Rough figures, taken from calculations and perturbed at random

| Crystal | Symmetry | System | Theory | Remark | Result |
|---|---|---|---|---|---|
| monoclinic hafnium dioxide | No. 14 | N at an interstitial site neighboring a S-for-O substitution (N(i)–S(O)) | approximate HSE06 | S_O–N_i(+5) can rearrange into a lower defect; S_O–N_i(+5) may not be converged; S_O–N_i can rearrange into a lower defect; N_i can rearrange into a lower defect; a level of S_O–N_i may be missing | complex binding energy (positive = bound) for S(O)•• + N(i)••• ⇌ (S(O)–N(i))••••• -0.14 eV |
| zinc-blende carborundum | - | missing C atom neighboring a B-for-C substitution (v(C)–B(C)) | approximate HSE06 | - | complex binding energy (positive = bound) for B(C)′ + v(C)•• ⇌ (B(C)–v(C))• 0.91 eV |
| elemental silicon | - | B–vacancy pair (v(Si)–B(Si)) | approximate HSE06 | - | complex binding energy (positive = bound) for B(Si)′ + v(Si)•• ⇌ (B(Si)–v(Si))• 0.76 eV |
| alpha-quartz GeO2 | P3121 | P on Ge's site next to Si on Ge's site | approximate HSE06 | P_Ge–Si_Ge(-1) has rearranged away from the named sites; the host may rearrange around P_Ge–Si_Ge(-1); the host may rearrange around P_Ge(-1) | complex binding energy (positive = bound) for P(Ge)′ + Si(Ge)× ⇌ (P(Ge)–Si(Ge))′ 0.15 eV |